ML estimates for real and hypothetical materials

Y2SiO4Se (C2) by ML-r²SCAN → hole mass (along c) 1.45 m_e
KBa4NpCu4O13 (Immm) by ML-r²SCAN → highest polar longitudinal frequency 701 cm-1
Sc3Fe5Al6 (C2) by ML-r²SCAN → spin polarisation of current 42 %
Na2MgS4 (P2_1/c) by ML-r2SCAN+rVV10 → distance to the next conduction band 0.06 eV
TlMg2PO4 (I222) by ML-r2SCAN shifted to the HSE06 gap → efficiency of an ideal solar cell 0.5 μm thick by direct absorption 0.2 %
RaYLiO3 (P2_1/m) by ML-r²SCAN → hole density of states mass 5.5 m_e
CF7ClCuN2O6 (P1) by ML-r2SCAN+rVV10 → distance to the next conduction band of its spin 0.67 eV
AgZn3 (P-6m2) by ML-r²SCAN → reflectance (550 nm) 74.6 %